# Approximate values from a learned model for materials that may not exist

La2Cu3SnV4 (P-4m2, tetragonal) | ML-r2SCAN | resistivity–mean free path product along the best axis: 23.2 ×10⁻¹⁶ Ω m²